Estimates from a network trained on simulations for possibly hypothetical materials.

| compound | space group | theory | cohesive energy [eV/atom] |
|---|---|---|---|
| triclinic Ni5PtTi6 | No. 2 | ML-r²SCAN | 5.2 |
| cubic Ga2MgPd | No. 212 | ML-r²SCAN | 3.3 |
| cubic Ge9Pd22Sc3Sm3 | No. 225 | ML-r²SCAN | 4.8 |
| rhombohedral CaCl6In2Zn | No. 148 | ML-r²SCAN+rVV10 | 3.4 |
| Mg8As4Te3 | C2/m | ML-r²SCAN+rVV10 | 3.0 |
| orthorhombic Au2HfRh4 | No. 65 | ML-r²SCAN | 5.4 |
| hexagonal Al3Ga3In5 | No. 189 | ML-r²SCAN | 2.7 |
| orthorhombic Co2Ir | No. 71 | ML-r²SCAN | 5.5 |